Estimates for ideal, clean interfaces

Calculations on the PtF4 (110) [Fdd2]/Ar (111) [Fm-3m] interface with ML-estimated r2SCAN+rVV10 yield a work of separation of 0.13 J/m².
With ML-estimated r2SCAN+rVV10, we obtain for the MgTi2O5 (001) [Cmcm]/Sr3SiO (100) [Pnma] interface a work of separation of 1.19 J/m².
With ML-estimated r2SCAN+rVV10, we obtain for the Y2BiO2 (001) [I4/mmm]/CaTe (100) [Fm-3m] interface (remark: this method failed a lab check: work of separation) a work of separation of 0.82 J/m².
Calculations on the NiB (110) [Cmcm]/Si (100) [Fd-3m] interface with ML-estimated r2SCAN+rVV10 (remark: this method failed a lab check: work of separation) yield a work of separation of 3.43 J/m².
With ML-estimated r2SCAN+rVV10, we obtain for the TiW (110) [Fd-3m] [bcc (110)]/TaN (100) [Fm-3m] interface a work of separation of 3.5 J/m².
With ML-estimated r2SCAN+rVV10, we obtain for the Nb2AlC (10-10) [P6_3/mmc]/Ta2B (101) [I4/mcm] interface a work of separation of 3.31 J/m².
Calculations on the CaAg (010) [Cmcm]/PtSn2 (110) [Fm-3m] interface with ML-estimated r2SCAN+rVV10 yield a work of separation of 1.77 J/m².
With ML-estimated r2SCAN+rVV10, we obtain for the ZnTe (111)A [F-43m]/CuPN2 (100) [I-42d] interface a work of separation of 1.39 J/m².
With ML-estimated r2SCAN+rVV10, we obtain for the Mg (0001) [P6_3/mmc]/MgCu2 (110) [Fd-3m] interface a work of separation of 2.12 J/m².
Calculations on the IrGe4 (10-10) [P3_121]/BaZnOS (010) [Cmcm] interface with ML-estimated r2SCAN+rVV10 (remark: this method failed a lab check: work of separation) yield a work of separation of 0.84 J/m².
Calculations on P-31c Ti6O(0001) on Pnma BaI2(001) with ML-estimated r2SCAN+rVV10 (remark: this method failed a lab check: work of separation) yield a work of separation of 1 J/m².
Calculations on the Zr2Ni (110) [I4/mcm]/VIr3 (111) [Pm-3m] interface with ML-estimated r2SCAN+rVV10 yield a work of separation of 5.09 J/m².
With ML-estimated r2SCAN+rVV10, we obtain for the ScS (100) [Fm-3m]/CdSe (11-20) [P6_3mc] interface (remark: this method failed a lab check: work of separation) a work of separation of 0.58 J/m².
Calculations on the LaB6 (111) [Pm-3m]/RuAl (110) [Pm-3m] interface with ML-estimated r2SCAN+rVV10 yield a work of separation of 2.81 J/m².
With ML-estimated r2SCAN+rVV10, we obtain for the Co2Si (001) [Pnma]/K2PtS2 (011) [Immm] interface (remark: this method failed a lab check: work of separation) a work of separation of 0.85 J/m².
Calculations on the SnO2 (100) [P4_2/mnm]/RuSi (110) [P2_13] interface with ML-estimated r2SCAN+rVV10 yield a work of separation of 2.54 J/m².
With ML-estimated r2SCAN+rVV10, we obtain for the NbPd3 (112) [I4/mmm]/BaCu2O2 (100) [I4_1/amd] interface (remark: this method failed a lab check: work of separation) a work of separation of 2.29 J/m².
With ML-estimated r2SCAN+rVV10, we obtain for the Pb (111) [Fm-3m]/Ag (111) [Fm-3m] interface a work of separation of 1.56 J/m².
With ML-estimated r2SCAN+rVV10, we obtain for C2/m Nb2Se(001) on Pm-3m TmAu(110) a work of separation of 1.82 J/m².
Calculations on the CuTe (001) [Pmmn]/ZrSiO4 (100) [I4_1/amd] interface with ML-estimated r2SCAN+rVV10 (remark: this method failed a lab check: work of separation) yield a work of separation of 0.28 J/m².
Calculations on the LaGa2 (0001) [P6/mmm]/Ta (110) [Im-3m] interface with ML-estimated r2SCAN+rVV10 yield a work of separation of 3.69 J/m².
Calculations on I41md NbAs(001) on P63/mmc Ti2AlC(0001) with ML-estimated r2SCAN+rVV10 yield a work of separation of 4.25 J/m².
With ML-estimated r2SCAN+rVV10, we obtain for P-6m2 WN(0001) on Fm-3m SrO(100) (remark: this method failed a lab check: work of separation) a work of separation of 1.51 J/m².
Calculations on the Ti2GaN (0001) [P6_3/mmc]/PdCu3 (111) [Pm-3m] interface with ML-estimated r2SCAN+rVV10 yield a work of separation of 4.5 J/m².
With ML-estimated r2SCAN+rVV10, we obtain for the CoAl (110) [Pm-3m]/CdSe (100) [F-43m] interface (remark: this method failed a lab check: work of separation) a work of separation of 1.84 J/m².
Calculations on P4/mmm FeNi(001) on Pnma PtSi(101) with ML-estimated r2SCAN+rVV10 yield a work of separation of 3.58 J/m².
With ML-estimated r2SCAN+rVV10, we obtain for the TiRe (110) [Pm-3m]/CoSb3 (110) [Im-3] interface (remark: this method failed a lab check: work of separation) a work of separation of 3.5 J/m².
With ML-estimated r2SCAN+rVV10, we obtain for the Fe (111) [Im-3m]/PdGe (111) [Pnma] interface a work of separation of 3.6 J/m².
With ML-estimated r2SCAN+rVV10, we obtain for the Ru (0001) [P6_3/mmc]/Nb2Se (100) [C2/m] interface a work of separation of 3.33 J/m².
With ML-estimated r2SCAN+rVV10, we obtain for Pm-3m LaSn3(110) on Pm-3m SrTiO3(110) (remark: this method failed a lab check: work of separation) a work of separation of 1.21 J/m².
Calculations on the VB2 (10-11) [P6/mmm]/CuInS2 (110) [I-42d] interface with ML-estimated r2SCAN+rVV10 (remark: this method failed a lab check: work of separation) yield a work of separation of 1.19 J/m².
Calculations on the Ni3Ge (111) [Pm-3m]/Hf3AlN (010) [Cmcm] interface with ML-estimated r2SCAN+rVV10 yield a work of separation of 4.41 J/m².